Surrogate-model predictions

* ferroelectric orthorhombic HfO2, Zr on Hf's site next to interstitial Na: ML-predicted HSE06 (remark: shallow levels aren't counted) transition level above valence band (0/-1) 5.69 eV
* monoclinic ZrO2 (P21/c), complex of carbon substituting for zirconium and carbon at a zirconium site: surrogate HSE06 (remark: shallow levels aren't counted) +2/+1 level, VBM-referenced 0.81 eV